In place of calculations or measurements, all entries below give a machine-learned model's estimate of what the named method would yield. Some random noise has been added.

Turning to the Co(0001)/rhombohedral oxyfluoride-type YOF(0001) interface after the addition of H at a coverage of 1/4 ML (remark: not checked against measurements), the estimated r2SCAN separation energy per unit area (after relaxation, impurity kept on the side that minimizes the energy) amounts to 0.2 J/m².
Entry for an overlayer of Sb(0001) on HfO2(-111) (baddeleyite structure) with Cl at a dose of 3.8e14 cm^-2 at the buried interface (remark: this method failed a lab check: a work of adhesion's change between two substrates): estimated r2SCAN+rVV10 interfacial work of separation = 0.4 J/m².
The work of separation after relaxation that estimated r2SCAN assigns to an overlayer of RuAl(110) on B-ended ZrB2(0001) (aluminium diboride structure) with S at 12.6 atoms per nm² at the buried interface (remark: not checked against measurements) is about 0.8 J/m2.
When the Ag(001)/HfC(001) (rock salt structure) interface after the addition of 4.7 atoms/nm² of P (remark: this method has passed no lab check, and failed one on pairs that react) is treated with estimated r2SCAN+rVV10, the relaxed separation work is 1.3 J/m2.
For the Ag(111)-on-baddeleyite-type HfO2(001) interface carrying an amount of Cl equivalent to 2/3 ML (remark: not checked against measurements), estimated r2SCAN gives the work of adhesion (energy per area to part the interface into relaxed surfaces, leaving the impurity where the energy is lower) as 0.18 J/m2.
The estimated r2SCAN+rVV10 value of the film-substrate work of separation (including relaxation, with the impurity remaining on the surface where it is more stable) for a layer of Cu(111) on a substrate of Si-ended W5Si3-type W5Si3(110) with F at 4.5 atoms per nm² sandwiched between them (remark: this method has passed no lab check, and failed one on pairs that react) is about 1.6 J/m².
Result for the Pt(111)/A-type sesquioxide-type La2O3(0001) stack with B at 0.69 monolayer coverage between the layers (remark: this method failed a lab check: a work of adhesion's change between two substrates), estimated r2SCAN+rVV10 level, impurity-modified work of separation: about 2.2 J/m2.
System: an interface holding 1.0e15 atoms/cm² of B between Li(110) and B-ended TiB2(0001) (aluminium diboride structure) (remark: not checked against measurements); functional: estimated r2SCAN; work of adhesion (energy per area to part the interface into relaxed surfaces, leaving the impurity where the energy is lower): about 3.1 J/m2.
With estimated r2SCAN+rVV10, the work of separation (relaxed, with the impurity staying on whichever surface gives the lower energy) for Cd(0001)/MoSi2(110) (molybdenum disilicide structure) with 0.57 ML of N between film and substrate (remark: this method has passed no lab check, and failed one on pairs that react) is about 1.10 J/m2.
Applied to La(111) bonded to anti-rutile-type Ti2N(101) with O impurities at 1.3e15 cm⁻² in between (remark: this method has passed no lab check, and failed one on pairs that react), estimated r2SCAN+rVV10 gives the relaxed separation energy per unit area as 2.3 J/m².
The predicted relaxed separation work (lower of the values for leaving the impurity on the film or on the substrate) for the interface between Pd(111) and rock salt-type TiN(110) containing 1/2 ML of Mg (remark: this method has passed no lab check, and failed one on pairs that react), using estimated r2SCAN+rVV10, is about 3.46 J/m².
Going by estimated r2SCAN+rVV10, the work of separation after relaxation for the Pd(001)/delafossite-type PtCoO2(11-20) stack with 6.9e14 atoms/cm² of Mn between the layers (remark: this method has passed no lab check, and failed one on pairs that react) should be 3.15 J/m2.
The estimated r2SCAN data give the relaxed work of separation (impurity left on the energetically preferred surface) for Cu(111) on Hf-ended aluminium diboride-type HfB2(0001) with Mn impurities at 1.0e15 cm⁻² trapped beneath the film (remark: not checked against measurements) as 3.39 J/m².
Based on estimated r2SCAN+rVV10, the relaxed adhesion energy (work per area to split the interface, minimized over which surface keeps the impurity) for the Bi(0001)/Nb2O5(111) (B-type pentoxide structure) interface with 2.0 H atoms per square nanometre (remark: this method failed a lab check: a work of adhesion's change between two substrates) is estimated at 0.5 J/m2.
At the estimated r2SCAN level, the work of separation after relaxation for Mg(0001) bonded to calcium hexaboride-type LaB6(111) with 7.6e14 S atoms per square centimetre in between (remark: not checked against measurements) is 0.3 J/m2.
